Estimated by a model fitted to DFT

We ran estimated r²SCAN+rVV10 on MgAu (111) (Pm-3m) on Ag (110) (Fm-3m) and found that its W_sep is 2.2 J/m².
When I4/mcm Nb5Si3(101) on Pnnm CuSe2(010) is calculated with estimated r²SCAN+rVV10, the W_sep is 3.4 J/m².
When ZrMo2 (111) (Fd-3m) on SnS (100) (Pnma) is calculated with estimated r²SCAN+rVV10 (remark: this method failed a lab check: work of separation), the W_sep is 2.5 J/m².
When Pm-3m HoHg(110) on P-31m Ta2N(0001) is calculated with estimated r²SCAN+rVV10, the W_sep is 3.4 J/m².
We ran estimated r²SCAN+rVV10 on TaSe3 (001) (P21/m) on GeAsSe (001) (Pnna) (remark: this method failed a lab check: work of separation) and found that its W_sep is 0.2 J/m².
We ran estimated r²SCAN+rVV10 on TiSi2 (010) (Cmcm) on Ba4As2O (110) (I4/mmm) (remark: this method failed a lab check: work of separation) and found that its W_sep is 0.9 J/m².
When Zr2Si (001) (I4/mcm) on HfH2 (112) (I4/mmm) is calculated with estimated r²SCAN+rVV10, the W_sep is 2.8 J/m².
We ran estimated r²SCAN+rVV10 on Ca2Al2O5 (010) (Ima2) on InTaO4 (010) (P2/c) and found that its W_sep is 1.7 J/m².
When HfB2 (10-11) (P6/mmm) on Y5Ge3 (10-10) (P63/mcm) is calculated with estimated r²SCAN+rVV10, the W_sep is 3.1 J/m².
When LaPt2 (110) (Fd-3m) on NiF2 (100) (P42/mnm) is calculated with estimated r²SCAN+rVV10 (remark: this method failed a lab check: work of separation), the W_sep is 1.3 J/m².
When Nb3Sn (110) (Pm-3n) on Pd7Se2 (001) (P21/c) is calculated with estimated r²SCAN+rVV10, the W_sep is 4.6 J/m².
When SnO (001) (P4/nmm) on Sm2O2S (01-11) (P-3m1) is calculated with estimated r²SCAN+rVV10, the W_sep is 0.4 J/m².
When Au (110) (Fm-3m) on RbErO2 (10-14) (R-3m) is calculated with estimated r²SCAN+rVV10 (remark: this method failed a lab check: work of separation), the W_sep is 0.9 J/m².
When NbBO4 (100) (I41/amd) on GeO2 (110) (P42/mnm) is calculated with estimated r²SCAN+rVV10, the W_sep is 0.7 J/m².
When PbTe (100) (Fm-3m) on HgF2 (111) (Fm-3m) is calculated with estimated r²SCAN+rVV10, the W_sep is 1 J/m².
When Pm-3m Ni3Si(100) on Pnma Na2S5(001) is calculated with estimated r²SCAN+rVV10 (remark: this method failed a lab check: work of separation), the W_sep is 2.6 J/m².
When HfH2 (112) (I4/mmm) on VP (10-10) (P63/mmc) is calculated with estimated r²SCAN+rVV10, the W_sep is 2.4 J/m².
When Bi2Se3 (0001) (R-3m) on AgBr (111) (Fm-3m) is calculated with estimated r²SCAN+rVV10, the W_sep is 0.4 J/m².
When Mo3Ge (100) (Pm-3n) on InSe (0001) (P63/mmc) is calculated with estimated r²SCAN+rVV10 (remark: this method failed a lab check: work of separation), the W_sep is 1.6 J/m².
We ran estimated r²SCAN+rVV10 on Fm-3m BaO(100) on P4/nmm NaMgAs(001) and found that its W_sep is 0.5 J/m².
We ran estimated r²SCAN+rVV10 on ThS2 (001) (Pnma) on YVO4 (100) (I41/amd) and found that its W_sep is 0.7 J/m².
When BaAl2O4 (0001) (P6322) on GaSb (100) (F-43m) is calculated with estimated r²SCAN+rVV10, the W_sep is 0.8 J/m².
We ran estimated r²SCAN+rVV10 on SrCN2 (01-12) (R-3m) on Ge2ON2 (110) (Cmc21) and found that its W_sep is 1.2 J/m².
We ran estimated r²SCAN+rVV10 on Pm-3m HfRu(100) on Pnma LaBO3(101) (remark: this method failed a lab check: work of separation) and found that its W_sep is 1.4 J/m².